Mn₂Sc₂S₅ (space group P2/c, No. 13) | ML-r2SCAN+rVV10 | conduction-band effective mass 1.07 m₀
KRaUO₄ (space group I4mm, No. 107) | ML-r2SCAN+U | conduction-band effective mass 3.1 m₀